ML estimates for materials that may not exist

| crystal | symmetry | case | theory | remark | result |
|---|---|---|---|---|---|
| (001) monoclinic BaMo4O16Yb2 surface | C2/c | - | ML-r2SCAN+U | - | E_surf 0.57 J/m^2 |
| Ag2GeTeS2 | Imm2 | (010) surface | ML-DFT-r2SCAN | - | ionization potential (IP) 5.31 eV |
| BaYAgS3 | Ama2 | (031) surface, from the bulk band edges | ML-DFT-HSE06 | - | ionization potential (IP) 5.13 eV |
| a-Ge–As–Se–S (39 at.% Ge, 13 at.% As, 43 at.% Se and 5 at.% S) | - | - | ML-r2SCAN+rVV10 | a learned potential made the glass | density (d) 4.52 g/cm^3 |
| hexagonal AlCo5Sc3 | P6_3/mcm | - | ML-DFT-r2SCAN | - | formation energy -0.28 eV atom⁻¹ |
| tetragonal BaGaMn5S8 | P-4m2 | at T = 300 K | ML-r2SCAN+rVV10 | - | κ_lat without phonon-isotope scattering 1.89 W/(m·K) |
| Mg2Cu3Pd | P63/mmc | - | ML-DFT-r2SCAN | - | bulk resistivity at room temperature 6.5 μΩ·cm |
| rhombohedral CrInO3 | R-3 | - | ML-DFT-HSE06 | - | predicted Eg 3.74 eV |